Estimates for ideal, clean interfaces

Fm-3m Mg2Ge(111) on Fm-3m CaTe(100); ML-estimated r²SCAN+rVV10; ideal work of separation (W_sep): 0.5 J/m²
HoRh(100)/YGe₃(001); ML-estimated r²SCAN+rVV10; ideal work of separation (W_sep): 3.6 J/m²
Zr₂Ni(101)/cubic La(100); ML-estimated r²SCAN+rVV10; ideal work of separation (W_sep): 2.4 J/m²
P-6m2 ZrTe(11-20) on I4/mmm Tb2O2Te(101); ML-estimated r²SCAN+rVV10 (remark: this method failed a lab check: work of separation); ideal work of separation (W_sep): 1.4 J/m²
Cu₃TaSe₄(110)/rhombohedral LaAlO₃(01-12); ML-estimated r²SCAN+rVV10; ideal work of separation (W_sep): 1 J/m²
TiTe₂(0001)/cubic ZnS(110); ML-estimated r²SCAN+rVV10 (remark: this method failed a lab check: work of separation); ideal work of separation (W_sep): 0.2 J/m²
Ba₂OTe(001)/CaNb₂O₆(010); ML-estimated r²SCAN+rVV10; ideal work of separation (W_sep): 0.8 J/m²
hexagonal CdSe(10-10)/hexagonal CdS(0001)A; ML-estimated r²SCAN+rVV10; ideal work of separation (W_sep): 0.7 J/m²
Ir(100)/FeGa₃(001); ML-estimated r²SCAN+rVV10 (remark: this method failed a lab check: work of separation); ideal work of separation (W_sep): 4.5 J/m²
Ce(111) deposited on NaF(110); ML-estimated r²SCAN+rVV10 (remark: this method failed a lab check: a work of adhesion's change between two substrates); separation work: 0.9 J/m²
Pm-3n Mo3Ga(100) on Pbcn Mo2C(111); ML-estimated r²SCAN+rVV10; ideal work of separation (W_sep): 4.9 J/m²
Pnma CaSnO3(010) on P21/m HfSe3(001); ML-estimated r²SCAN+rVV10; ideal work of separation (W_sep): 0.4 J/m²
Pna21 MgSiN2(010) on P42/mnm Bi2MgO6(101); ML-estimated r²SCAN+rVV10; ideal work of separation (W_sep): 3.3 J/m²
V₃Sn(100)/Nb₃Te₄(10-10); ML-estimated r²SCAN+rVV10; ideal work of separation (W_sep): 2 J/m²
RbCl(100)/La₂SiO₅(100); ML-estimated r²SCAN+rVV10; ideal work of separation (W_sep): 0.6 J/m²
Pca21 HfO2(100) on I4/mmm CsAuCl3(001); ML-estimated r²SCAN+rVV10; ideal work of separation (W_sep): 0.4 J/m²
TiRe(100)/LaCuO₃(11-20); ML-estimated r²SCAN+rVV10; ideal work of separation (W_sep): 5.7 J/m²
Cu₆Sn₅(100)/Ag(110); ML-estimated r²SCAN+rVV10; ideal work of separation (W_sep): 1.8 J/m²
LaGa₂(10-12)/TiC(100); ML-estimated r²SCAN+rVV10; ideal work of separation (W_sep): 2.1 J/m²
Nb₃Pt(111)/LuS(100); ML-estimated r²SCAN+rVV10; ideal work of separation (W_sep): 2.6 J/m²
Ta₂Se₃(10-1)/Mo₃B₂(201); ML-estimated r²SCAN+rVV10; ideal work of separation (W_sep): 1.4 J/m²
Ta₃Al₂C(100)/CaTe(100); ML-estimated r²SCAN+rVV10 (remark: this method failed a lab check: work of separation); ideal work of separation (W_sep): 1.2 J/m²
Pnma Pt3Ge2(100) on Fm-3m Ag(100); ML-estimated r²SCAN+rVV10; ideal work of separation (W_sep): 2.4 J/m²
P63/mcm Sc5Ge3(0001) on F-43m AlP(111)B; ML-estimated r²SCAN+rVV10 (remark: this method failed a lab check: work of separation); ideal work of separation (W_sep): 2.4 J/m²